Mn6BSb2 [P-62m] | ML-r²SCAN | Poisson ratio: 0.236
As2 Bi11 Cu4 Sb1 Sr11 [P4/mmm] | ML-r2SCAN+rVV10 | cohesive energy with spin-orbit coupling: 3.15 eV/atom
Ge3 O12 Sn5 [I4₁/a] | ML-r2SCAN+U shifted to the HSE06 gap | refractive index at 589 nm: 2.22
gadolinium oxide Gd₇O₁₂ [R-3] | ML-r²SCAN | spin polarisation at Fermi level: 97 %
chromium (110) on top of rock salt-structured magnesium oxide (110) | ML-r2SCAN+rVV10 | spacing: 2.11 Å
ruthenium dioxide/4H-SiC (000-1) Schottky contact | ML-r2SCAN with HSE06 band edges (remark: this method failed a lab check) | hole barrier: 1.37 eV
Y-Th-Fe-Co compound YTh₃FeCo₃ [P4/mmm] | ML-r2SCAN+rVV10 | unscreened plasma energy of free electrons: 3.76 eV
sodium tungsten selenide Na₂WSe₄ [I-42m] | ML-r2SCAN+rVV10 | elastic constant (C44): 5.4 GPa